| compound | symmetry | functional | remark | estimated bandgap [eV] |
|---|---|---|---|---|
| Pr₃Zn₄Ge₄ | Pm-3m, #221 | ML-DFT-r2SCAN | 4f levels left out | 0.00 |
| SnGa₁₁ | I4₁32, #214 | ML-r²SCAN+rVV10 | - | 0.00 |
| NbMnPd2Co4 | I4/mmm | ML-DFT-r2SCAN | - | 0.00 |
| NbCu₅Ga₂ | P4/mmm, #123 | ML-DFT-r2SCAN | - | 0.00 |
| K₃NaHf₂Te₆ | C2/m, #12 | ML-r²SCAN+rVV10 | - | 1.32 |
| LaAgSnSe₃ | Cmcm, #63 | ML-DFT-r2SCAN | - | 1.41 |
| LaW₂B₆ | Immm, #71 | ML-revTPSS | - | 0.00 |
| Ti₃C₂ | Pnma, #62 | ML-DFT-r2SCAN | - | 0.00 |